Approximate values: calculated results with some random noise added.

Question: For the (Zn_Si–C_Si) defect complex in diamond cubic Si (Fd-3m, cubic), what is the binding energy of the complex for neutral pair from neutral constituents (energy released on pairing) in approximate HSE06 hybrid DFT? Answer: 1.27 eV.
Estimated ΔSBH for electrons for substitutional As on Si site 1 of plane 2, with 4 Si nearest neighbors, in sample 2 of an amorphous Ti0.33Si0.67 contact to Si (approximate HSE06 with spin–orbit coupling): -0.34 eV.
For the (C_O–C_O) defect complex in ferroelectric orthorhombic HfO2 (remark: a level of C_O–C_O may be missing), we find the approximate HSE06 hybrid DFT binding energy of the complex for neutral pair from neutral constituents (energy released on pairing) to be 4.8 eV.
[approximate r²SCAN with HSE06 band edges] The Φ_Bn for LaPd3 on AlP(001) (remark: this method failed its lab check) is 0.3 eV.
